Machine-learning estimates, not calculations

Q: What does surrogate r2SCAN+rVV10 give for I-42d CaGeN2(110) on Imma Zn2SnO4(100) [spinel (110)]?
A: The work of separation W_sep is 1.5 J m-2.

Task: estimate the surrogate r2SCAN+rVV10 result for I-42m Cu2CdGeTe4(110) on I41/a BaMoO4(101).
Answer: work of separation W_sep 0.4 J m-2

Q: What does surrogate r2SCAN+rVV10 give for Sr(101̄0) on top of Mo₂N(001)?
A: The work of separation W_sep is 1.7 J m-2.

Q: What does surrogate r2SCAN+rVV10 give for Sm₂O₂S(0001) on top of Tm₂O₂S(0001)?
A: The work of separation W_sep is 2.3 J m-2.

Task: estimate the surrogate r2SCAN+rVV10 result for anti-CdI2-structured Ta₂C(0001) covered by Zr(0001) (remark: this method has passed no lab check, and failed one on pairs that react).
Answer: work of separation W_sep 4.6 J m-2

Q: What does surrogate r2SCAN+rVV10 give for SrBi₂Ta₂O₉(100) on top of TlBr(100)?
A: The work of separation W_sep is 0.4 J m-2.

Q: What does surrogate r2SCAN+rVV10 give for Sc₃InN(100) on top of Mo₃Ga(100)?
A: The work of separation W_sep is 3.1 J m-2.

Task: estimate the surrogate r2SCAN+rVV10 result for WC(101̄0) on top of Al(111).
Answer: work of separation W_sep 3.6 J m-2

Task: estimate the surrogate r2SCAN+rVV10 result for CuS(0001) on top of Al(111).
Answer: work of separation W_sep 1.6 J m-2

Task: estimate the surrogate r2SCAN+rVV10 result for Pd(110) on top of SrTiO₃(100) (remark: this method failed a lab check: work of separation).
Answer: work of separation W_sep 1.7 J m-2

Q: What does surrogate r2SCAN+rVV10 give for 1T'-MoTe₂(001) on top of Ti₃InN(100)?
A: The work of separation W_sep is 1.3 J m-2.

Q: What does surrogate r2SCAN+rVV10 give for Cm AlGa3N4(010) [wurtzite (11-20)] on Pnma NaMgF3(010)?
A: The work of separation W_sep is 1.6 J m-2.

Q: What does surrogate r2SCAN+rVV10 give for MnP-structured PdSi(111) covered by Pd(111) (remark: this method has passed no lab check, and failed one on pairs that react)?
A: The work of separation W_sep is 3.7 J m-2.

Task: estimate the surrogate r2SCAN+rVV10 result for PdSb₂(100) on top of Ca₂Si(100) (remark: this method failed a lab check: work of separation).
Answer: work of separation W_sep 1.4 J m-2

Task: estimate the surrogate r2SCAN+rVV10 result for P63/mmc Er(0001) on Fm-3m Rb2O(100) (remark: this method failed a lab check: work of separation).
Answer: work of separation W_sep 0.3 J m-2

Q: What does surrogate r2SCAN+rVV10 give for P42/mnm ZnF2(110) on F-43m AlP(110)?
A: The work of separation W_sep is 1.5 J m-2.

Task: estimate the surrogate r2SCAN+rVV10 result for ZrSi₂(001) on top of Ti₂N(110).
Answer: work of separation W_sep 3.9 J m-2

Task: estimate the surrogate r2SCAN+rVV10 result for TiO(201) on top of InGaSb₂(100) [zincblende (110)] (remark: this method failed a lab check: work of separation).
Answer: work of separation W_sep 1.6 J m-2

Task: estimate the surrogate r2SCAN+rVV10 result for rutile-structured OsO₂(101) covered by Cr(110) (remark: this method has passed no lab check, and failed one on pairs that react).
Answer: work of separation W_sep 4.7 J m-2

Task: estimate the surrogate r2SCAN+rVV10 result for AgI(100) on top of AlTaO₄(010).
Answer: work of separation W_sep 0.5 J m-2

Task: estimate the surrogate r2SCAN+rVV10 result for Im-3m Ta(111) on P63/mcm Sc5Si3(0001).
Answer: work of separation W_sep 4.1 J m-2

Q: What does surrogate r2SCAN+rVV10 give for TiGe₂(111) on top of LaTe(100)?
A: The work of separation W_sep is 1.3 J m-2.

Task: estimate the surrogate r2SCAN+rVV10 result for Pnma NaMgF3(010) on Fm-3m TbN(100).
Answer: work of separation W_sep 0.9 J m-2

Task: estimate the surrogate r2SCAN+rVV10 result for Pm-3m NdHg(111) on Fm-3m CoSi2(110).
Answer: work of separation W_sep 2.7 J m-2

Q: What does surrogate r2SCAN+rVV10 give for NbIr₃(100) on top of Zr₅Si₃(101̄0)?
A: The work of separation W_sep is 5.9 J m-2.

Task: estimate the surrogate r2SCAN+rVV10 result for BaB₂Se₆(001) on top of Mg₂Si(110).
Answer: work of separation W_sep 0.7 J m-2

Task: estimate the surrogate r2SCAN+rVV10 result for LaNi₂(110) on top of Y₃GaO₆(110) (remark: this method failed a lab check: work of separation).
Answer: work of separation W_sep 1.8 J m-2

Task: estimate the surrogate r2SCAN+rVV10 result for NbO(100) on top of NbRuSb(110) (remark: this method failed a lab check: work of separation).
Answer: work of separation W_sep 3.2 J m-2

Task: estimate the surrogate r2SCAN+rVV10 result for Pnnm NiSb2(101) on Fm-3m LiBr(110) (remark: this method failed a lab check: work of separation).
Answer: work of separation W_sep 0.3 J m-2

Q: What does surrogate r2SCAN+rVV10 give for Hf₂Ge(211) on top of CaS(100) (remark: this method failed a lab check: work of separation)?
A: The work of separation W_sep is 0.9 J m-2.

Q: What does surrogate r2SCAN+rVV10 give for Pnnm CuSe2(101) on R-3m NaLuS2(10-14) (remark: this method failed a lab check: work of separation)?
A: The work of separation W_sep is 0.4 J m-2.

Task: estimate the surrogate r2SCAN+rVV10 result for Sb(0001) on ReB2(10−10) (rhenium diboride structure) (remark: this method has passed no lab check, and failed one on pairs that react).
Answer: work of separation W_sep 1.7 J m-2